ML-r2SCAN+rVV10 gives melt-quenched amorphous Al51S22Se16Te11 (remark: a learned potential made the glass) a mean nearest-neighbour bond distance of 2.380 Å.
ML-r2SCAN+rVV10 predicts that amorphous Ge16Si70Se14 (remark: a learned potential made the glass) has a mean nearest-neighbour bond distance of 2.400 Å.
ML-r2SCAN+rVV10 gives amorphous Nb63Zr14Ga13Ge10 oxide (remark: a learned potential made the glass) a mean nearest-neighbour bond distance of 1.963 Å.
ML-r2SCAN+rVV10 gives amorphous Hf39Fe27Ba18Si16 oxide (remark: a learned potential made the glass) a mean nearest-neighbour bond distance of 2.211 Å.
ML-DFT-r2SCAN predicts that a-Fe44Mo41Nb15 (remark: a learned potential made the glass) has a mean nearest-neighbour bond distance of 2.775 Å.
ML-r2SCAN+rVV10 gives melt-quenched amorphous Ga16Sb27Se57 (remark: a learned potential made the glass) a mean nearest-neighbour bond distance of 2.569 Å.
ML-r2SCAN+rVV10 gives amorphous S23Ag25Se52 (remark: a learned potential made the glass) a mean nearest-neighbour bond distance of 2.552 Å.
ML-r2SCAN+rVV10 gives melt-quenched amorphous PZrOxNy (P:Zr = 64:36, O:N = 87:13) (remark: a learned potential made the glass) a mean nearest-neighbour bond distance of 1.831 Å.
ML-r2SCAN+rVV10 gives amorphous Ge44Te42Se14 (remark: a learned potential made the glass) a mean nearest-neighbour bond distance of 2.641 Å.
ML-r2SCAN+rVV10 predicts that amorphous Mg60Al24Ta16 oxide (remark: a learned potential made the glass) has a mean nearest-neighbour bond distance of 1.978 Å.
ML-r2SCAN+rVV10 predicts that melt-quenched amorphous Ge0.6Li0.4O1.4 (remark: a learned potential made the glass) has a mean nearest-neighbour bond distance of 1.867 Å.
ML-r2SCAN+rVV10 predicts that melt-quenched amorphous Mg0.44Si0.43W0.13O1.69 (remark: a learned potential made the glass) has a mean nearest-neighbour bond distance of 1.845 Å.
ML-r2SCAN+rVV10 predicts that amorphous Al48Zr24La18Sc10 oxide (remark: a learned potential made the glass) has a mean nearest-neighbour bond distance of 2.090 Å.
ML-r2SCAN+rVV10 gives melt-quenched amorphous Ti0.65Zr0.16Al0.14Sc0.05O1.905 (remark: a learned potential made the glass) a mean nearest-neighbour bond distance of 1.975 Å.
ML-r2SCAN+rVV10 predicts that melt-quenched amorphous Al30Se52Sn18 (remark: a learned potential made the glass) has a mean nearest-neighbour bond distance of 2.489 Å.
ML-r2SCAN+rVV10 gives melt-quenched amorphous Ge20Sb18Se18Te44 (remark: a learned potential made the glass) a mean nearest-neighbour bond distance of 2.694 Å.
ML-r2SCAN+rVV10 predicts that amorphous Si60Ti24Sr9Se7 oxide (remark: a learned potential made the glass) has a mean nearest-neighbour bond distance of 1.838 Å.
ML-r2SCAN+rVV10 predicts that melt-quenched amorphous Zn0.57In0.33P0.1O1.315 (remark: a learned potential made the glass) has a mean nearest-neighbour bond distance of 2.019 Å.
ML-r2SCAN+rVV10 gives melt-quenched amorphous Sr0.97Zr0.03O1.03 (remark: a learned potential made the glass) a mean nearest-neighbour bond distance of 2.518 Å.
ML-r2SCAN+rVV10 gives melt-quenched amorphous Nb0.4Hf0.32Al0.14Mg0.14O1.99 (remark: a learned potential made the glass) a mean nearest-neighbour bond distance of 2.011 Å.
ML-r2SCAN+rVV10 gives melt-quenched amorphous Ti0.5Te0.31W0.12Bi0.07O2.085 (remark: a learned potential made the glass) a mean nearest-neighbour bond distance of 1.959 Å.
ML-r2SCAN+rVV10 gives melt-quenched amorphous B5Ga88O7 (density 2.451 g/cm³) (remark: a learned potential made the glass) a mean nearest-neighbour bond distance of 2.319 Å.
ML-r2SCAN+rVV10 predicts that amorphous Pd90Te10 oxide (remark: a learned potential made the glass) has a mean nearest-neighbour bond distance of 2.073 Å.
ML-r2SCAN+rVV10 gives melt-quenched amorphous Bi0.77Ta0.23O1.73 (remark: a learned potential made the glass) a mean nearest-neighbour bond distance of 2.228 Å.
ML-r2SCAN+rVV10 gives amorphous Ti47Si42Zr11 oxide (remark: a learned potential made the glass) a mean nearest-neighbour bond distance of 1.825 Å.
ML-r2SCAN+rVV10 gives melt-quenched amorphous In0.51Sn0.21Ga0.18Si0.1O1.655 (remark: a learned potential made the glass) a mean nearest-neighbour bond distance of 2.054 Å.
ML-r2SCAN+rVV10 predicts that melt-quenched amorphous Te0.75Nb0.25O2.125 (remark: a learned potential made the glass) has a mean nearest-neighbour bond distance of 1.965 Å.
ML-r2SCAN+rVV10 predicts that melt-quenched amorphous Si0.45B0.32P0.23O1.955 (remark: a learned potential made the glass) has a mean nearest-neighbour bond distance of 1.534 Å.
ML-r2SCAN+rVV10 gives amorphous Al43Ta38Co19 oxide (remark: a learned potential made the glass) a mean nearest-neighbour bond distance of 1.908 Å.
ML-r2SCAN+rVV10 gives melt-quenched amorphous Co47H12N41 (density 2.346 g/cm³) (remark: a learned potential made the glass) a mean nearest-neighbour bond distance of 1.972 Å.
ML-r2SCAN+rVV10 predicts that melt-quenched amorphous Hf0.44Si0.38Zr0.18O2 (remark: a learned potential made the glass) has a mean nearest-neighbour bond distance of 1.967 Å.
ML-r2SCAN+rVV10 gives melt-quenched amorphous C–H (58 at.% C and 42 at.% H, density 2.759 g/cm³) (remark: a learned potential made the glass) a mean nearest-neighbour bond distance of 1.510 Å.